Predictions of a model fitted to DFT:

ML-r²SCAN+rVV10 gives monoclinic zinc indium fluoride Zn3In2F8 (space group C2/m) a universal anisotropy index (5G_V/GR + KV/KR − 6) of 7.2.
ML-DFT-r2SCAN predicts that orthorhombic Ir2GeSi (space group Pmc2_1) has a universal anisotropy index (5G_V/GR + KV/KR − 6) of 0.73.
ML-DFT-r2SCAN gives Nb3GeB (space group Cmcm) a universal anisotropy index (5G_V/GR + KV/KR − 6) of 0.45.
ML-DFT-r2SCAN predicts that TbFeIn (space group Pbam) has a universal anisotropy index (5G_V/GR + KV/KR − 6) of 0.75.
ML-DFT-r2SCAN predicts that orthorhombic Sc-Ag-Y compound Sc4AgY3 (space group Pmmm) has a universal anisotropy index (5G_V/GR + KV/KR − 6) of 0.59.
ML-DFT-r2SCAN predicts that rhombohedral magnesium gold indium germanide MgAuIn4Ge2 (space group R-3m) has a universal anisotropy index (5G_V/GR + KV/KR − 6) of 0.94.
ML-r²SCAN+U predicts that triclinic LiFe(AsS4)(SH) (space group P-1) has a universal anisotropy index (5G_V/GR + KV/KR − 6) of 1.25.
ML-DFT-r2SCAN predicts that rhombohedral La-Sc-Ga-Cu compound La6Sc9Ga30Cu5 (space group R3m) has a universal anisotropy index (5G_V/GR + KV/KR − 6) of 0.106.
ML-DFT-r2SCAN gives HfIn4Co2CuRh4 (space group P-4) a universal anisotropy index (5G_V/GR + KV/KR − 6) of 0.64.
ML-DFT-r2SCAN predicts that cubic lanthanum cobalt silicide La4Co7Si6 (space group Im-3m) has a universal anisotropy index (5G_V/GR + KV/KR − 6) of 0.48.
ML-DFT-r2SCAN gives triclinic Al12B5Sb5O30F6 (space group P-1) a universal anisotropy index (5G_V/GR + KV/KR − 6) of 0.95.
ML-DFT-r2SCAN gives cubic niobium gallium silicide Nb6Ga16Si7 (space group Fm-3m) a universal anisotropy index (5G_V/GR + KV/KR − 6) of 0.160.
ML-r²SCAN+U predicts that hexagonal Ce(CS3)F (space group P-62c) has a universal anisotropy index (5G_V/GR + KV/KR − 6) of 0.63.
ML-DFT-r2SCAN predicts that TaCoBi (space group F-43m) has a universal anisotropy index (5G_V/GR + KV/KR − 6) of 0.54.
ML-DFT-r2SCAN predicts that orthorhombic rhodium palladium silicide Rh6Pd5Si (space group Cmmm) has a universal anisotropy index (5G_V/GR + KV/KR − 6) of 0.85.
ML-DFT-r2SCAN predicts that tetragonal Ca-Ag-Al compound CaAg2Al2 (space group P4/nmm) has a universal anisotropy index (5G_V/GR + KV/KR − 6) of 0.76.
ML-DFT-r2SCAN predicts that tetragonal calcium lanthanum nickel oxide CaLa2NiO (space group P4_2/mmc) has a universal anisotropy index (5G_V/GR + KV/KR − 6) of 0.40.
ML-DFT-r2SCAN predicts that orthorhombic tantalum titanium aluminum carbide TaTi6Al2C (space group Pmmm) has a universal anisotropy index (5G_V/GR + KV/KR − 6) of 0.40.
ML-DFT-r2SCAN predicts that trigonal scandium niobium oxide Sc3Nb2O (space group P-3m1) has a universal anisotropy index (5G_V/GR + KV/KR − 6) of 0.56.
ML-DFT-r2SCAN gives Ba2PbB2S6 (space group C2/m) a universal anisotropy index (5G_V/GR + KV/KR − 6) of 2.37.
ML-r²SCAN+U predicts that monoclinic iron titanium oxide Fe4Ti4O11 (space group Pm) has a universal anisotropy index (5G_V/GR + KV/KR − 6) of 0.32.
ML-DFT-r2SCAN predicts that rhombohedral hafnium manganese silicide Hf3Mn4Si (space group R-3m) has a universal anisotropy index (5G_V/GR + KV/KR − 6) of 0.286.
ML-DFT-r2SCAN predicts that hexagonal neodymium gold tin sulfide Nd3AuSnS7 (space group P6_3) has a universal anisotropy index (5G_V/GR + KV/KR − 6) of 0.34.
ML-DFT-r2SCAN predicts that triclinic Hf8GeSi7 (space group P-1) has a universal anisotropy index (5G_V/GR + KV/KR − 6) of 0.40.
ML-r²SCAN+rVV10 predicts that orthorhombic BaNaZnCuBi2 (space group Pnma) has a universal anisotropy index (5G_V/GR + KV/KR − 6) of 0.49.
ML-DFT-r2SCAN gives Y2ScC2 (space group C2/m) a universal anisotropy index (5G_V/GR + KV/KR − 6) of 0.48.
ML-DFT-r2SCAN gives tetragonal Hf-Au-Sn compound Hf2Au2Sn (space group P4_2/mnm) a universal anisotropy index (5G_V/GR + KV/KR − 6) of 0.49.
ML-DFT-r2SCAN gives cubic Mg-Ni-Rh-Cu compound MgNiRhCu (space group F-43m) a universal anisotropy index (5G_V/GR + KV/KR − 6) of 3.3.
ML-DFT-r2SCAN predicts that orthorhombic Y-Ir-Al compound Y2Ir3Al (space group Cmmm) has a universal anisotropy index (5G_V/GR + KV/KR − 6) of 0.54.
ML-r²SCAN+rVV10 gives monoclinic TiO(NO3)2 (space group P2_1/c) a universal anisotropy index (5G_V/GR + KV/KR − 6) of 3.5.
ML-r²SCAN+rVV10 predicts that monoclinic Al3Ga3Ag2Sb4Te4 (space group P2_1) has a universal anisotropy index (5G_V/GR + KV/KR − 6) of 0.50.
ML-DFT-r2SCAN predicts that TiRh4Be3 (space group P4/mmm) has a universal anisotropy index (5G_V/GR + KV/KR − 6) of 0.057.